Surrogate-model predictions

Task: estimate the surrogate r2SCAN result for vacancy-assisted Pd on Pt sites (with V_Pt) in Pt (fcc).
Answer: kinetic barrier to long-range diffusion 1.45 eV

Q: What does estimated r2SCAN give for Ta_Sc + V_Sc complex [-1] in Sc2O3 (bixbyite)?
A: The hopping barrier for long-range diffusion is 3.41 eV.

Task: estimate the estimated r2SCAN result for N migration by the vacancy mechanism in W (Im-3m) (bcc, on W's site, paired with a vacancy of W).
Answer: long-range migration barrier 1.89 eV

Task: estimate the ML-predicted r2SCAN result for interstitial Au carrying total charge +3 in rhombohedral LaAlO3.
Answer: long-range migration barrier 2.18 eV

Task: estimate the surrogate r2SCAN result for N_i in the +1 charge state in garnet Y3Al5O12.
Answer: hopping barrier for long-range diffusion 1.14 eV

Q: What does surrogate HSE06 give for Mn atom at an interstitial site with charge +4 in Y2O3 (Ia-3) (bixbyite)?
A: The migration enthalpy is 1.69 eV.

Task: estimate the ML-estimated HSE06 result for the 0 state of substitutional Hf on the Ca sublattice diffusing with a Ca vacancy in fluorite CaF2.
Answer: migration barrier 2.83 eV

Task: estimate the ML-estimated r2SCAN result for H_int in the -1 charge state in anatase TiO2.
Answer: migration barrier 0.71 eV

Task: estimate the ML-HSE06 result for the interstitial P atom in the +3 charge state in α-Al2O3.
Answer: migration enthalpy 2.76 eV

Task: estimate the ML-r2SCAN result for vacancy-mediated P_N (V_N partner) in the +3 charge state in GaN (wurtzite).
Answer: migration enthalpy 3.17 eV

Q: What does ML-r2SCAN give for interstitially diffusing Al with charge +1 in ZrO2 (P42/nmc) (tetragonal)?
A: The kinetic barrier to long-range diffusion is 1.8 eV.

Q: What does ML-r2SCAN give for interstitial Cu diffusion in YF3 (Pnma) (orthorhombic, charge 0)?
A: The migration barrier is 0.77 eV.

Task: estimate the ML-predicted HSE06 result for Sc migration by the interstitial mechanism in WS2 (P63/mmc) (bulk 2H, charge +3).
Answer: migration barrier 1.4 eV

Task: estimate the estimated r2SCAN result for In_Si–V_Si pair with charge -2 in 4H-SiC.
Answer: diffusion barrier 3.66 eV

Q: What does ML-estimated r2SCAN give for N(i) in the +3 charge state in rhombohedral YOF?
A: The migration barrier is 1.11 eV.

Task: estimate the ML-HSE06 result for the K_Al-V_Al pair, q = -5 in wurtzite AlN.
Answer: migration barrier 2.73 eV